## CdZn₉Mg₂Se₁₂ (Cm)
ML-r2SCAN results
bulk modulus: 60 GPa

## ZnNa₆Si₂ (C2/m)
ML-r2SCAN results
bulk modulus: 20 GPa